Calculated results with some random noise added

Calculations on Li occupying one Ga site in the first coordination shell of a single Hf atom replacing Ga in β-Ga2O3 with approximate HSE06 yield a transition level for 0/-1 relative to the VBM of 0.99 eV.
Calculations on a vacancy on the As sublattice as a nearest neighbour of Si substituting for As in cubic BAs [F-43m] with approximate HSE06 (remark: Si_As–v_As(-1) can rearrange into a lower defect; Si_As–v_As(-2) can rearrange into a lower defect) yield a transition level above valence band (-1/-2) of 2.02 eV.
Calculations on interstitial Li next to Lu substituting for Hf in monoclinic HfO2 with approximate HSE06 (remark: some electrons of Lu_Hf–Li_i(-1) may be the host's own; some electrons of Lu_Hf–Li_i(-2) may be the host's own) yield a -1/-2 ionization level above the VBM of 5.46 eV.
Calculations on F occupying one S site and P substituting for S on neighbouring sites in bulk 2H-MoS2 with approximate HSE06 yield a 0/-1 charge-state transition energy above the VBM of 0.91 eV.
With approximate HSE06, we obtain for W on Hf's site next to Y on Zr's site in HfZrO4 [Pc] (an ordered alloy) a transition level above valence band (-2/-3) of 4.62 eV.
Calculations on the B_C-F_i pair in 4H-SiC with approximate HSE06 yield a thermodynamic +1/0 level above the valence band of 0.16 eV.
Calculations on the nearest-neighbour configuration of the H_i defect and substitutional Zr on the Al site in wurtzite AlN with approximate HSE06 (remark: at or just beyond a band edge in HSE06) yield a -1/-2 level, VBM-referenced of 5.53 eV.
Calculations on Cd on Ga's site next to Sc on Ga's site in hexagonal GaN with approximate HSE06 yield a transition level above valence band (0/-1) of 0.11 eV.
Calculations on the La_Zr substitutional defect in the first coordination shell of the Y_Zr substitutional defect in baddeleyite (ZrO2) with approximate HSE06 yield an energy of the 0/-2 transition above the valence band top of 0.85 eV.
With approximate HSE06, we obtain for La on Hf's site next to P on Si's site in hafnon, HfSiO4 a transition level above valence band (0/-2) of 6.19 eV.
Calculations on B on Si's site next to N on O's site in α-quartz SiO2 [P3221] with approximate HSE06 yield a thermodynamic +1/0 level above the valence band of 2.69 eV.
Calculations on the N_O-V_Zn pair in crystalline InGaZnO4, with Ga and Zn ordered in rows with approximate HSE06 (remark: N_O–v_Zn(+3) can rearrange into a lower defect; the host may rearrange around N_O–v_Zn(+3); N_O–v_Zn(+2) can rearrange into a lower defect; the host may rearrange around N_O–v_Zn(+2); N_O–v_Zn can rearrange into a lower defect) yield a +3/+2 thermodynamic level (from VBM) of 2.14 eV.
With approximate HSE06, we obtain for interstitial H and Ag occupying one Si site side by side in diamond cubic Si a ε(0/-1) referenced to the valence band edge of 0.85 eV.
With approximate HSE06, we obtain for an empty Al lattice site immediately neighbouring the N_O substitutional defect in α-Al2O3 (remark: N_O–v_Al can rearrange into a lower defect) a transition level above valence band (0/-1) of 2.55 eV.
With approximate HSE06, we obtain for a Sb_Ge substitution paired with a missing Ge atom in rutile GeO2 (remark: the host may rearrange around Sb_Ge–v_Ge(0)) an energy of the 0/-2 transition above the valence band top of 1.16 eV.
Calculations on the C_Si-H_i pair in β-Si3N4 with approximate HSE06 yield an energy of the +1/-1 transition above the valence band top of 3.01 eV.